Neural-network predictions (not calculations)

With ML-r2SCAN, we obtain for non-crystalline B–Si–Al–O (21.89 at.% B, 14.47 at.% Si, 0.74 at.% Al and 62.89 at.% O) (remark: a learned potential made the glass) a static dielectric constant of 3.64.

With ML-r2SCAN, we obtain for non-crystalline Hf–La–Al–Y–O (19.5 at.% Hf, 8.7 at.% La, 4 at.% Al, 4 at.% Y and 63.9 at.% O) (remark: a learned potential made the glass) a static dielectric constant of 19.6.

Calculations on non-crystalline Si–Sr–Ti–O–N (29.2 at.% Si, 9.7 at.% Sr, 1.6 at.% Ti, 35.7 at.% O and 23.8 at.% N) with ML-r2SCAN (remark: a learned potential made the glass) yield a static dielectric constant of 8.9.

With ML-r2SCAN, we obtain for non-crystalline Hf–Si–La–O (19.4 at.% Hf, 7.6 at.% Si, 7.6 at.% La and 65.4 at.% O) (remark: a learned potential made the glass) a static dielectric constant of 16.3.

With ML-r2SCAN, we obtain for non-crystalline Ta–Zr–Nb–Ti–O (13.4 at.% Ta, 11.6 at.% Zr, 3.4 at.% Nb, 2.1 at.% Ti and 69.5 at.% O) (remark: a learned potential made the glass) a static dielectric constant of 21.2.

Calculations on non-crystalline In–Zn–Zr–O (15.4 at.% In, 14.2 at.% Zn, 11 at.% Zr and 59.3 at.% O) with ML-r2SCAN (remark: a learned potential made the glass) yield a static dielectric constant of 17.7.

With ML-r2SCAN, we obtain for non-crystalline Ge–Sn–Hf–O (17 at.% Ge, 9 at.% Sn, 7.3 at.% Hf and 66.7 at.% O) (remark: a learned potential made the glass) a static dielectric constant of 11.3.

Calculations on amorphous Si81Ca19 oxide with ML-r2SCAN (remark: a learned potential made the glass) yield a static dielectric constant of 5.49.

Calculations on non-crystalline Sc–Y–Nb–O (19.9 at.% Sc, 11.7 at.% Y, 6 at.% Nb and 62.4 at.% O) with ML-r2SCAN (remark: a learned potential made the glass) yield a static dielectric constant of 21.5.

With ML-r2SCAN, we obtain for non-crystalline In–Ga–Zn–O (23.8 at.% In, 14.5 at.% Ga, 2 at.% Zn and 59.6 at.% O) (remark: a learned potential made the glass) a static dielectric constant of 14.5.

Calculations on non-crystalline Si–P–Ge–O (23.1 at.% Si, 7.7 at.% P, 1.3 at.% Ge and 67.9 at.% O) with ML-r2SCAN (remark: a learned potential made the glass) yield a static dielectric constant of 4.11.

Calculations on non-crystalline Al–Li–P–O (24.1 at.% Al, 9.4 at.% Li, 7.3 at.% P and 59.2 at.% O) with ML-r2SCAN (remark: a learned potential made the glass) yield a static dielectric constant of 6.96.

Calculations on non-crystalline La–Hf–Ta–Sc–O (11.2 at.% La, 9.1 at.% Hf, 8 at.% Ta, 6.6 at.% Sc and 65 at.% O) with ML-r2SCAN (remark: a learned potential made the glass) yield a static dielectric constant of 21.4.

With ML-r2SCAN, we obtain for non-crystalline Ba–Ta–Sr–O–N (17 at.% Ba, 16.1 at.% Ta, 11.6 at.% Sr, 28.2 at.% O and 27.1 at.% N) (remark: a learned potential made the glass) a static dielectric constant of 14.5.

Calculations on non-crystalline Zr–Si–Sr–O (29.1 at.% Zr, 3.4 at.% Si, 1.4 at.% Sr and 66.2 at.% O) with ML-r2SCAN (remark: a learned potential made the glass) yield a static dielectric constant of 21.0.

Calculations on non-crystalline Si–La–O (21.1 at.% Si, 14.7 at.% La and 64.2 at.% O) with ML-r2SCAN (remark: a learned potential made the glass) yield a static dielectric constant of 11.9.

With ML-r2SCAN, we obtain for non-crystalline Hf–Y–O–N (34.5 at.% Hf, 4.7 at.% Y, 30.4 at.% O and 30.4 at.% N) (remark: a learned potential made the glass) a static dielectric constant of 24.4.

Calculations on non-crystalline GeSiTe (atomic ratio Ge:Si:Te = 11:37:52) with ML-r2SCAN (remark: a learned potential made the glass) yield a static dielectric constant of 13.1.

Calculations on amorphous Ti75Si25 oxynitride with 38% N with ML-r2SCAN (remark: a learned potential made the glass) yield a static dielectric constant of 24.0.

Calculations on non-crystalline Ta–Si–Zr–O (16.2 at.% Ta, 11.6 at.% Si, 2.8 at.% Zr and 69.4 at.% O) with ML-r2SCAN (remark: a learned potential made the glass) yield a static dielectric constant of 10.9.

With ML-r2SCAN, we obtain for amorphous Mg41Si27Co24Fe8 oxide (remark: a learned potential made the glass) a static dielectric constant of 9.2.

With ML-r2SCAN, we obtain for amorphous Ge28Ta72 (remark: a learned potential made the glass) a static dielectric constant of 19.0.

With ML-r2SCAN, we obtain for non-crystalline Si–Mg–B–Ca–O (17.5 at.% Si, 12 at.% Mg, 5.6 at.% B, 4.8 at.% Ca and 60.2 at.% O) (remark: a learned potential made the glass) a static dielectric constant of 6.72.

Calculations on amorphous Si83Fe17 at 2.463 g/cm³ with ML-r2SCAN (remark: a learned potential made the glass) yield a static dielectric constant of 19.6.

With ML-r2SCAN, we obtain for amorphous Co42In38Ti20 oxide (remark: a learned potential made the glass) a static dielectric constant of 17.7.

With ML-r2SCAN, we obtain for amorphous Si87Hf13 at 2.324 g/cm³ (remark: a learned potential made the glass) a static dielectric constant of 18.0.

Calculations on non-crystalline Ga–Bi–Nb–O (18.1 at.% Ga, 16.5 at.% Bi, 3.8 at.% Nb and 61.5 at.% O) with ML-r2SCAN (remark: a learned potential made the glass) yield a static dielectric constant of 19.8.

With ML-r2SCAN, we obtain for non-crystalline Zr–La–Ta–O (21.5 at.% Zr, 10.4 at.% La, 2.8 at.% Ta and 65.4 at.% O) (remark: a learned potential made the glass) a static dielectric constant of 24.1.

With ML-r2SCAN, we obtain for amorphous Ge34Si7S36Se23 (remark: a learned potential made the glass) a static dielectric constant of 11.4.

Calculations on non-crystalline Nb–La–Zr–Hf–O (13.9 at.% Nb, 11.9 at.% La, 5.9 at.% Zr, 1.3 at.% Hf and 67 at.% O) with ML-r2SCAN (remark: a learned potential made the glass) yield a static dielectric constant of 23.3.

With ML-r2SCAN, we obtain for non-crystalline GeAsS (atomic ratio Ge:As:S = 27:44:29) (remark: a learned potential made the glass) a static dielectric constant of 13.6.

With ML-r2SCAN, we obtain for non-crystalline Si–K–O (30.2 at.% Si, 6.2 at.% K and 63.6 at.% O) (remark: a learned potential made the glass) a static dielectric constant of 4.87.